Estimates, from a fitted model

Columns: ML-estimated band gap [electron-volts]; ML-estimated room-temperature thermal conductivity [W/(m K)]
Sm$_{3}$HgInS$_{7}$: 2.3 0.79
YMgOSe: 2.3 11
Nd$_{2}$Te$_{2}$N$_{3}$Cl$_{21}$: 2.8 0.77
SrSiAg$_{2}$Se$_{4}$ (#121): 1.6 0.52
Yb3Sc2Al3O12: 4.2 4.7
Na$_{0.9}$K$_{2.1}$Sb: 1.0 1.2
Al$_{0.35}$B$_{0.65}$Sb (#216): 1.2 41
Ba3S4: 2.6 1.0
KY$_{3}$O$_{2}$F$_{6}$: 7.7 2.6
Rb$_{2}$In$_{3}$CuSe$_{6}$: 1.6 0.74
SrScBO$_{4}$: 5.9 4.1
Al$_{6.92}$Ga$_{0.08}$Te$_{10}$: 1.9 1.6
SnTe$_{1.8}$Sc$_{0.2}$: 0.34 0.63
Cs$_{2}$Zn$_{5}$P$_{4}$: 1.4 1.8
NdCuSnSe$_{3}$ (#62): 1.1 0.71
Zn$_{0.95}$Cd$_{0.05}$O: 3.1 17